La₂Cu₄Ga₃Ge [P-4m2, #115]
functional: ML-r2SCAN
ΔH_f: -0.49 eV per atom